Properties predicted by machine learning for materials that may not exist:

compound  symmetry  case  functional  result
VMnNi14  P4/mmm, tetragonal  (212) slab  ML-r²SCAN  r2SCAN-calculated adsorption energy E_ads for OOH 2.49 eV
Li2Ag2Ge  R-3m, rhombohedral  (10-14) slab  an ML model of the study of adsorption in HSE06 (starting from r2SCAN's structures)  oxygen adsorption energy calculated with the HSE06 hybrid functional -0.21 eV